* rhombohedral BLuO3 (R-3c, rhombohedral), neutral point defect Va(O), oxygen chemical potential at its upper limit: ML-DFT (r2SCAN) defect formation energy 6.92 eV
* monoclinic Ca3O6Te (P21/c, monoclinic), Ca vacancy diffusion, ion charge: 2, path: the easiest: ML-HSE06 on a learned potential's paths diffusion barrier 1.24 eV
* amorphous W64Ta27B9: ML-DFT (r2SCAN) (remark: a learned potential made the glass) energy of formation ΔEf 0.23 eV per atom
* MgNi3Se4 (P-43m): ML-DFT (r2SCAN) ε∞ 9.8
* Bi0.51Al0.37Si0.12O1.56 glass: ML-r2SCAN+rVV10 (remark: a learned potential made the glass) density (d) 6.36 g/cm³
* P-3m1 La2O2S(0001) on R-3c GaBO3(10-14): ML-r2SCAN+rVV10 (remark: this method failed a lab check) work of separation W_sep 1.06 J/m²
* monoclinic As2Cu2IrO13Sr4 (P21/c, monoclinic): ML-DFT (r2SCAN) (remark: without LO-TO splitting) maximum zone-center phonon frequency (no LO-TO splitting) 781 cm-1
* CoFe2O4 (Fd-3m), at 300 K: ML-r2SCAN+U κL (isotopically pure) 21.3 W/(m K)
* rhombohedral PbSnTe2 (R3m, rhombohedral), point defect Va(Te), at the allowed chemical potentials that minimize its formation energy: ML-r2SCAN+rVV10 with HSE06 band edges (remark: further charges may be stable) formation energy (EF = Eg/2) 1.59 eV
* amorphous SiO2/HfO2 stack with an oxide layer whose cations are 75% lanthanum and 25% cesium: ML-DFT (r2SCAN) (remark: a learned potential made the glass; this method failed a lab check; the HfO2 is largely crystalline) ΔVt -0.960 V
* single-layer HfS2 contacted by Cd (0001): ML-r2SCAN+rVV10 with HSE06 band edges (remark: this method failed a lab check) n-SBH 0.23 eV
* NaI (100) [Fm-3m]/ZrO2 (001) [P42/nmc] interface: ML-r2SCAN+rVV10 (remark: this method failed a lab check) work of separation W_sep 0.40 J/m²
* orthorhombic BiBr5Ca4 (Cmmm, orthorhombic): ML-hybrid DFT (HSE06) ε∞ 4.01
* monoclinic S6Sc2SrTi (P21/c, monoclinic), point defect Va(Ti), at the allowed chemical potentials that minimize its formation energy: ML-r2SCAN+rVV10 with HSE06 band edges (remark: further charges may be stable) formation energy (EF = Eg/2) 2.08 eV
* rhombohedral Hf5Sn2 (R-3m, rhombohedral): ML-DFT (r2SCAN) B0 115 GPa
* MnWO4 (P2/c), (111) surface: ML-BEEF-vdW, on RPBE's structures ΔE_ads of O* (DFT, BEEF-vdW) 1.64 eV
* orthorhombic AlHf2In3 (Cmmm, orthorhombic), (221) surface plane: ML-DFT (r2SCAN) vacuum work function 4.24 eV
* VH2 (111) [Fm-3m]/AlGaN2 (100) [Pmc21] [wurtzite (11-20)] interface: ML-r2SCAN+rVV10 (remark: this method failed a lab check) work of separation W_sep 1.60 J/m²
* Ti0.64Ge0.29Ta0.07O2.04 glass: ML-DFT (r2SCAN) (remark: a learned potential made the glass) zero-frequency dielectric constant 18.3
* RbHoSe2 (0001) [R-3m]/BaAg5 (11-21) [P6/mmm] interface: ML-r2SCAN+rVV10 (remark: this method failed a lab check) work of separation W_sep 0.31 J/m²
* triclinic F24KLi4Sc4Tl7 (P1, triclinic): ML-DFT (r2SCAN) E_f -3.18 eV per atom
* cubic CoNi4Zr (F-43m, cubic): ML-hybrid DFT (HSE06) estimated band gap 0.00 eV
* Co(0001) on AlF3(11−20) (rhombohedral trifluoride structure): ML-r2SCAN+rVV10 (remark: this method failed a lab check) work of separation W_sep 0.30 J/m²
* tetragonal In2S4Zn (I-42m, tetragonal): ML-DFT (r2SCAN) (remark: without LO-TO splitting) maximum zone-center phonon frequency (no LO-TO splitting) 332 cm-1